All results below come from a machine-learned surrogate that estimates what the named method would give; none is a calculation or measurement. Some random noise has been added.

For an interstitial Nb atom at the Si(001) face beneath a layer of GdSi2 (remark: an idealized interface), the estimated r2SCAN segregation energy (dopant energy at the best interface site minus that inside the semiconductor) is -3.0 eV.
Based on estimated r2SCAN, the segregation energy (minimum dopant energy over interface sites minus its energy within the semiconductor) for substitutional Sn on the Si site at the plane of contact between NiAl and Si(110) (remark: an idealized interface) is estimated at -0.34 eV.
For N on the Si sublattice at the SiGe(110) face beneath a layer of Mn5Ge3 (remark: an idealized interface), estimated r2SCAN gives the best-site segregation energy as -2.85 eV.
Using estimated r2SCAN, we find that the best-site segregation energy for the ScB2/Si(001) interface with Fe at an interstitial site (remark: an idealized interface) is -2.6 eV.
The value we adopt for the estimated r2SCAN segregation energy (final minus initial energy as the dopant leaves the semiconductor interior for the best interface site) of N on the Si sublattice where TiCu2Al meets Si(111) (remark: an idealized interface) is about -3.3 eV.
Result for an interface between Ni3B and Si(110) containing Zn substituting for Si (remark: an idealized interface), estimated r2SCAN level, dopant segregation energy: -1.49 eV.
Entry for the ZrMo2/Si(111) heterointerface hosting one N atom in an interstitial position (remark: an idealized interface): estimated r2SCAN segregation energy (best interface site versus semiconductor bulk, negative values favour pile-up) = about -2.09 eV.
The table lists the estimated r2SCAN bulk-to-interface transfer energy (dopant energy at the best interface site minus that in the semiconductor) for interstitial Ti at the IrSi (MnP type)/SiGe(110) interface (remark: an idealized interface) as -2.3 eV.
In this work, the best-site segregation energy for an interstitial Ag atom at the buried interface of Rh (fcc)-covered Si(001) (remark: an idealized interface) at the estimated r2SCAN level is -2.1 eV.
The estimated r2SCAN dopant segregation energy (best interface site relative to the semiconductor interior, negative if the interface is preferred) for one Zn atom in place of a host Si atom in the interfacial region of ZrMo2 (relaxed from COD 1522745)/Si(001) (remark: an idealized interface) is -2.37 eV.
Estimated r2SCAN puts the segregation energy per atom (most stable interface position minus a position inside the semiconductor) for an extra S atom between lattice sites in the interfacial region of Sc5Si3 (Mn5Si3 type)/Ge(001) (remark: an idealized interface) at -4.0 eV.
System: a substitutional Mg atom at the interface that Si(111) forms with ScPt3 (remark: an idealized interface); functional: estimated r2SCAN; segregation energy per dopant atom: -3.5 eV.
